# Machine-learning estimates for known or invented materials (not calculations)

ML-r²SCAN+rVV10 run on amorphous ZrBaYAlON (22.4 at.% Zr, 10.8 at.% Ba, 5.8 at.% Y, 2.5 at.% Al, 39.8 at.% O and 18.7 at.% N) (remark: a learned potential made the glass) finished: mass density = 5.21 g/cm3
ML-r²SCAN+rVV10 run on Sr5Se8 in C2/m, No. 12, neutral missing Se atom, μ_Se at the Se-rich limit finished: E_f = 0.48 eV
ML-r²SCAN+rVV10 with HSE06 band edges run on monolayer TiS3 on Pd(110) (remark: this method failed a lab check) finished: ΦBn = 0.35 eV
ML-DFT-r2SCAN run on BaLaAuSi3 in Fmmm, No. 69, neutral missing Ba atom, μ_Ba at the Ba-rich limit finished: E_f = 3.42 eV
ML-r²SCAN+U run on Cs4U3Si4O17 in Cmm2, No. 35 finished: CBM effective mass = 12.5 m₀
ML-r²SCAN, from the Fermi surface run on SrZnSi in R3m, No. 160 finished: direction-averaged plasma frequency = 1.85 eV
ML-r²SCAN+rVV10 run on amorphous HfKON (32.1 at.% Hf, 6.1 at.% K, 50.6 at.% O and 11.1 at.% N) (remark: a learned potential made the glass) finished: E-modulus = 125 GPa
ML-DFT-r2SCAN run on Ca2AsNbO6 in P2_1, No. 4, temperature: 300 finished: isotopically pure average lattice thermal conductivity at 300 K (r2SCAN, BTE) = 2.20 W/(m·K)